compound & space group & functional & remark & result \\
\hline
Hf$_{15}$Ni$_{21}$P$_{2}$Pt$_{21}$ & No. 62 & ML-DFT-r2SCAN & - & ΔH$_{f}$ -0.85 eV/atom \\
amorphous In-Sn-Ge-O (cation ratio In:Sn:Ge = 37:35:28) & - & ML-r2SCAN+rVV10 & a learned potential made the glass & volumetric mass density 6.13 g/cm³ \\
amorphous SiO2/HfO2 with an oxide layer of 50% Be and 50% Ho, at 10.9×10¹⁴ cations/cm² & - & ML-DFT-r2SCAN & a learned potential made the glass; this method failed a lab check; the HfO2 is largely crystalline & ΔV$_{th}$ -0.183 V \\
GaBe$_{2}$CsF$_{8}$ & No. 166 & ML-DFT-r2SCAN & - & ε$_{s}$ 4.98 \\
Sr2Li2MoO6 & C2/m & ML-DFT-r2SCAN & - & effective mass of electrons 2.09 m₀ \\
magnesium in ruthenium at 800 K & - & ML-DFT-r2SCAN & - & intergranular segregation free energy -0.56 eV \\
K2Ir2P2O & I4/mmm & ML-r2SCAN+rVV10 & - & ΔH$_{f}$ -1.02 eV/atom \\
TaZn$_{2}$O$_{4}$ & No. 12 & ML-r2SCAN+U & - & predicted band gap 1.47 eV \\
NiTiO$_{3}$ (10$\bar{1}$1)/TaB$_{2}$ (10$\bar{1}$2) interface, lattice match 4 & - & ML-r2SCAN+rVV10 & this method failed a lab check & separation work 2.71 J/m2 \\
amorphous titanium-nickel-boron-carbon (49 at.% Ti, 15 at.% Ni, 22 at.% B and 14 at.% C) & - & ML-DFT-r2SCAN & a learned potential made the glass; the modulus is about 15% above a fully relaxed glass's & Young's modulus E 178 GPa \\
amorphous Hf77Yb23 oxide & - & ML-DFT-r2SCAN & a learned potential made the glass & dielectric constant κ (static) 18.6 \\
CrNaK$_{2}$Sb$_{4}$O$_{13}$ & No. 159 & ML-DFT-HSE06 & - & predicted band gap 3.26 eV \\